# Approximate values from a learned model for known or invented materials

film of orthorhombic calcium orthostannate (010) on monoclinic Ba2Bi2O5(100); ML-r²SCAN+rVV10 (remark: this method failed a lab check); W_sep 1.12 J/m^2